Estimates for ideal, clean interfaces

Crystal & Method & Work of separation (WoS) [J/m²] \\
\hline
LiGa(110)/Ti$_4$O$_5$(101) junction & ML-predicted r²SCAN+rVV10 & 2.4 \\
P63/mmc Co(0001) on Ccce AuSn4(001) & ML-predicted r²SCAN+rVV10 & 2.5 \\